Estimated by a model fitted to DFT

| formula | space group | system | theory | remark | result |
|---|---|---|---|---|---|
| polar orthorhombic HfO2 | - | first-neighbour pair formed by substitutional Si on the Hf site and an extra K atom between lattice sites | estimated HSE06 | - | association energy for Si_Hf(-2) + K_i(+1) → Si_Hf–K_i(-1) 1.19 eV |
| 4H-SiC | P63mc | Cl at a site normally held by C paired with Cl substituting for C at nearest-neighbour distance | ML-HSE06 | - | pair binding energy (Cl_C(+2) + Cl_C(+2) → Cl_C–Cl_C(+4)) -0.75 eV |
| zinc-blende InP | F-43m | substitutional P on the In site immediately neighbouring one Ba atom in place of a host In atom | surrogate HSE06 | - | fixed-charge binding energy (q = +1) 1.13 eV |
| garnet Y3Al5O12 | - | C_O + V_O complex [0] | surrogate r2SCAN | - | activation energy for migration 1.84 eV |
| Ge | Fd-3m | migration of interstitial Mo, diamond-cubic, charge +2 | estimated r2SCAN | - | rate-limiting migration barrier 1 eV |
| zinc-blende GaSb | - | single Sr atom replacing Ga paired with the Si_Sb substitutional defect at nearest-neighbour distance | ML-estimated HSE06 | - | defect-pair binding energy for Si_Sb(-1) + Sr_Ga(-1) + h⁺ → Si_Sb–Sr_Ga(-1) 0.17 eV |
| cubic BAs | F-43m | nearest-neighbour pair of Al at a site normally held by B and C at a site normally held by As | surrogate HSE06 | - | binding energy with the Fermi level at the conduction band's bottom 0.59 eV |
| rutile TiO2 | - | Mg_Ti-Fe_i complex | estimated HSE06 | shallow levels aren't counted | E(0/-1) − E_VBM 2.04 eV |
| GaAs | F-43m | Ta migration by the interstitial mechanism, zinc-blende, charge +2 | surrogate r2SCAN | - | migration enthalpy 1.84 eV |
| β-Si3N4 | P63/m | Ta in place of one Si atom beside substitutional Re on the Si sublattice | estimated HSE06 | - | binding energy (positive if they attract) (Re_Si(-1) + Ta_Si(0) → Re_Si–Ta_Si(-1)) 1.35 eV |
| cubic diamond (C) | - | 1NN complex of N at an interstitial site with a vacant C site | ML-predicted HSE06 | shallow levels aren't counted | thermodynamic charge transition level (0/-1) from the valence band 2.64 eV |
| wurtzite AlN | - | O substituting for N paired with O at a N site | ML-predicted HSE06 | - | fixed-charge binding energy for O_N(+1) + O_N(+1) → O_N–O_N(+2) -0.59 eV |
| bulk hexagonal BN | - | Ca_B-Mg_B complex | estimated HSE06 | - | binding energy of the +2 complex 1.57 eV |
| bulk 2H-WSe2 | - | Mo atom occupying a W site paired with a Mn atom at an interstitial site | ML-HSE06 | - | binding energy for E_F pinned at the valence band's top -0.03 eV |
| α-Al2O3 | R-3c | Hf_Al substitutional defect next to one Co atom in an interstitial position | ML-predicted HSE06 | - | binding energy of the complex formed via Hf_Al(+1) + Co_i(+1) → Hf_Al–Co_i(+2) -0.15 eV |
| silicon | - | nearest-neighbor pair of an extra, interstitial silicon atom and a Li_i interstitial | ML-predicted HSE06 | shallow levels aren't counted | +1/0 charge-state transition energy above the VBM 0.6 eV |
| ZnO | P63mc | migration of interstitial N, wurtzite, charge -3 | estimated r2SCAN | - | migration enthalpy 1.78 eV |
| α-quartz SiO2 | - | nearest-neighbor pair of an O vacancy and a Se atom occupying an O site | surrogate HSE06 | shallow levels aren't counted | E(-1/-2) − E_VBM 7.73 eV |
| monoclinic ZrO2 | - | Ba_Zr-Sr_Zr complex | ML-predicted HSE06 | - | complex binding energy for total charge -2 0.93 eV |
| zinc-blende GaP | - | Ag_Ga-S_P complex | estimated HSE06 | - | E_B (neutral) 2.76 eV |
| GaN | P63mc | Ta on Ga moving with a neighbouring V_Ga, q = -4, wurtzite | ML-predicted r2SCAN | - | rate-limiting migration barrier 2.4 eV |
| monoclinic Ga2O3 | - | one Cl atom in an interstitial position and a single Be atom replacing Ga on neighbouring sites | ML-HSE06 | shallow levels aren't counted | transition level above valence band (+1/0) 0.77 eV |
| bixbyite In2O3 | - | Be-on-In substitution directly beside Be at a site normally held by In | ML-estimated HSE06 | - | binding energy (positive if they attract) (Be_In(-1) + Be_In(-1) → Be_In–Be_In(-2)) -0.27 eV |
| hexagonal GeO2 | - | Ag on Ge's site next to Li on Ge's site | ML-HSE06 | - | binding energy (positive if they attract) (Ag_Ge(-2) + Li_Ge(-2) → Ag_Ge–Li_Ge(-4)) -0.94 eV |
| Si2N2O | Cmc21 | one Ge atom in place of a host Si atom paired with Ge at a site normally held by Si at nearest-neighbour distance | surrogate HSE06 | shallow levels aren't counted | E(-2/-4) − E_VBM 6.22 eV |
| tetragonal SrTiO3 | - | substitutional Be on the Sr site directly beside substitutional Sc on the Ti site | ML-HSE06 | shallow levels aren't counted | transition level above valence band (0/-1) 0.56 eV |
| fluorite CaF2 | - | In on the Ca site paired with La in place of one Ca atom | ML-predicted HSE06 | shallow levels aren't counted | +2/0 ionization level above the VBM 7.23 eV |
| cubic Y2O3 | Ia-3 | Ge on Y's site next to Li on Y's site | ML-estimated HSE06 | shallow levels aren't counted | 0/-1 charge-state transition energy above the VBM 1.29 eV |
| zinc-blende SiGe | - | tin in place of one germanium atom next to tungsten in place of one germanium atom, an ordered alloy | ML-estimated HSE06 | shallow levels aren't counted | position of the +1/0 level above the VBM 0.76 eV |
| LiTaO3 | R3c | S migration by the vacancy mechanism, rhombohedral, on O's site, paired with a vacancy of O, charge +2 | estimated r2SCAN | - | migration energy 2.13 eV |
| zinc-blende ZnSe | F-43m | nearest-neighbor pair of interstitial Na and Re replacing a Zn atom | surrogate HSE06 | shallow levels aren't counted | transition level above valence band (+2/+1) 1.23 eV |
| zinc-blende AlAs | - | O atom at an interstitial site in charge state 0 | ML-predicted HSE06 | - | activation energy for migration 2.2 eV |